Rough figures, taken from calculations and perturbed at random.

Method: approximate HSE06 hybrid DFT; property: migration barrier (within the (1 0 0) plane); structure: Pd_i migration in monoclinic ZrO2 (P21/c, q=0); value: 2.6 eV.
In the case of diffusion of the Cl_Te-Vac_Te complex in zinc-blende CdTe (F-43m, q=+1) (remark: The lowest form's or the saddle's largest moves, in the smaller cell and then in HSE06, add up to over 0.8 Å, so HSE06's value is less sure), the migration barrier (in all three dimensions) from approximate HSE06 hybrid DFT is about 1.55 eV.
The migration barrier (in all three dimensions) for diffusion of the Ge_B-Vac_B complex in zinc-blende BAs (F-43m, q=-2), according to approximate HSE06 hybrid DFT, is 3.59 eV.
Approximate HSE06 hybrid DFT predicts the migration barrier (in all three dimensions) for Ga migration by the vacancy mechanism in InP (F-43m, zinc-blende, on In's site, paired with a vacancy of In, charge -3) to be 2.24 eV.
For diffusion of the N_O-Vac_O complex in garnet Al5Y3O12 (Ia-3d, q=+1), the migration barrier (in all three dimensions) expected from approximate HSE06 hybrid DFT is 1.55 eV.
The migration barrier (along [0 0 1]) for Sn migration by the interstitial mechanism in GeO2 (P3121, α-quartz, charge +2), according to approximate r2SCAN meta-GGA, is about 0.09 eV.
The approximate r2SCAN meta-GGA data give the migration barrier (within the (0 0 1) plane) for Sn migration by the interstitial mechanism in GeO2 (P42/mnm, rutile, charge +2) (remark: r2SCAN's barrier changed by -0.31 eV from the smaller supercell to the larger, so it may not be converged in the cell's size; In r2SCAN, at the highest saddle, a mostly filled level lies 0.25 eV above the host's conduction edge, so with that method's gap the defect may not hold this charge there) as about 3.0 eV.
Note that the approximate HSE06 hybrid DFT migration barrier (within the (0 0 1) plane) for S_i migration in 4H-SiC (P63mc, q=0) is 1.4 eV.
The approximate HSE06 hybrid DFT number for the migration barrier (in all three dimensions) of Ga_i migration in rhombohedral AlLaO3 (R-3c, q=+1) is about 1.11 eV.
Modelling Mn_i migration in bixbyite In2O3 (Ia-3, q=+3, unpaired electrons: 4) (remark: r2SCAN's barrier changed by +0.40 eV from the smaller supercell to the larger, so it may not be converged in the cell's size) with approximate r2SCAN meta-GGA, one finds that the migration barrier (in all three dimensions) is 0.46 eV.
